A fitted model's guesses for possibly hypothetical materials (not first-principles results)

crystal, symmetry, functional, remark, result
orthorhombic VRe₂Rh₃, Pmmm, ML-DFT-r2SCAN, -, formation enthalpy -0.25 eV per atom
cubic NiSi₂(111) on top of cubic Ca₃SnO(100), -, ML-r²SCAN+rVV10, this method failed a lab check, interfacial work of separation 1.39 J/m²
P4/nmm ZrSiSe(001) on Pnma SrCaGe(001), -, ML-r²SCAN+rVV10, this method failed a lab check, interfacial work of separation 0.86 J/m²
triclinic MgZr₃Co₁₀CuO₁₈, P1̄, ML-DFT-HSE06, -, estimated band gap Eg 2.36 eV